crystal & method & remark & work of separation [J/m²] \\
\hline
two-layer Nb$_2$PtS$_6$ & ML-r²SCAN+rVV10 & this method failed a lab check & 0.352 \\